Estimated by a model fitted to DFT

Within ML-estimated hybrid DFT (HSE06), Mn on Hf's site next to Sr on Hf's site in monoclinic HfO2 (P21/c) is found to have a binding energy (positive if they attract) (Mn_Hf(+1) + Sr_Hf(0) → Mn_Hf–Sr_Hf(+1)) of 0.79 eV.